Surrogate-model predictions

An interstitial Cr atom paired with an interstitial C atom at nearest-neighbour distance in diamond cubic Si (Fd-3m) was studied in estimated HSE06, where its binding energy when E_F lies at mid-gap equals 1.64 eV.
Within ML-estimated HSE06, the Sb_Hf-H_i pair in HfZrO4 (Pc) (an ordered alloy) is found to have an equilibrium binding energy at the conduction band's bottom of -2.63 eV.
A complex of yttrium replacing a gallium atom and a vacant gallium site in wurtzite GaN was studied in ML-estimated HSE06, where its binding energy of the complex formed via Y_Ga(0) + v_Ga(-3) → Y_Ga–v_Ga(-3) equals 0.57 eV.
Within ML-HSE06, a Te_O substitution beside Na replacing an In atom in bixbyite In2O3 (Ia-3) is found to have a binding energy (positive if they attract) (Fermi level at the host's own trapped hole's level) of 3.75 eV.
A Se atom occupying an O lattice site complexed with a vanadium interstitial in tetragonal rutile stannic oxide was studied in ML-predicted HSE06, where its binding energy (positive if they attract) (Se_O(0) + vanadium_i(0) → Se_O–vanadium_i(0)) equals 0.34 eV.
An O interstitial beside Be replacing a C atom in C (Fd-3m) was studied in surrogate HSE06, where its binding energy (positive if they attract) (Be_C(+1) + O_i(0) → Be_C–O_i(+1)) equals 4.58 eV.
Within ML-estimated HSE06, an interstitial F atom directly beside the C-on-Hf substitution in monoclinic HfO2 (P21/c) is found to have a pair binding energy for a Fermi level at the conduction band's bottom of -0.16 eV.
One Te atom in place of a host O atom paired with Be occupying one Ti site at nearest-neighbour distance in anatase TiO2 (I41/amd) was studied in surrogate HSE06, where its binding energy of the +4 complex equals 3.54 eV.